Estimates, from a fitted model

For each compound: ML-estimated formation enthalpy [eV/atom]; ML-estimated heat conductivity [W/(m K)]; ML-estimated volume per atom [Å³/atom]; ML-estimated bulk modulus [GPa]
AgFeCd$_2$S$_4$ = -0.57 1.95 22.9 56
K$_2$SeN$_2$O$_9$ = -0.90 1.08 15.03 19.5
S$_{0.8}$O$_{0.2}$ = -0.32 2.38 23.2 9.3
Hf3Bi2F18 = -3.35 1.04 14.38 45.3
SiBi = 0.04 10.8 27.8 37.9
orthorhombic iron monoantimonide (Pnma, No. 62) = -0.08 3.90 17.60 87
Mo$_3$N$_4$ = -0.44 18.9 10.25 308
AlCuPt$_2$ = -0.72 51 13.69 214
TbBrO = -3.27 3.14 20.0 47.8
TaKO$_2$F$_2$ = -3.19 2.19 15.27 68
Sc$_3$Al = -0.38 11.7 21.7 68
Li$_2$SO$_3$ = -2.01 2.47 11.40 37.4
Au$_2$As = 0.06 22.5 18.56 109
PdAu4F14 = -1.14 1.46 14.45 21.8
tetragonal Ca$_3$Ge$_2$O$_7$ (I4/mmm, No. 139) = -2.78 4.55 11.25 166
Zn$_3$Pt = -0.41 58 14.51 129
Li$_{0.2}$Cd$_{1.8}$ = -0.08 62 20.9 47.7
GaFeNi$_2$ = -0.26 41.7 11.93 162
FeB$_3$O$_6$ = -2.43 13.5 8.43 185
TiCaTeS$_6$ = -1.05 1.31 22.6 37.1
Fe$_{0.1}$Cu$_{0.9}$Al$_2$O$_4$ = -2.74 8.6 9.48 198
Sc$_6$S = -0.64 5.7 22.7 66
calcium peroxide = -2.26 5.5 12.15 109
Ga$_3$Al$_4$N$_7$ = -1.26 37.3 10.85 205